# Machine-learning estimates (not first-principles results)

* Ti2Ga3 on 4H-SiC(000-1): ML-r2SCAN with HSE06 band edges (remark: this method failed a lab check) n-type Schottky barrier 1.18 eV
* YGa/Ga2AsSb(001): ML-r2SCAN with HSE06 band edges (remark: this method failed a lab check) n-type Schottky barrier -0.08 eV
* LaGa2 on SiGe(001): ML-r2SCAN with HSE06 band edges (remark: this method failed a lab check) n-type Schottky barrier 0.39 eV
* MgB2/ZnO(10-10): ML-r2SCAN with HSE06 band edges (remark: this method failed a lab check) n-type Schottky barrier -0.14 eV